Machine-learning estimates (not first-principles results):

Calculations on CoTi₄N₅ (I4/mmm, #139) with ML-HSE06 yield an estimated band gap of 0.0 eV.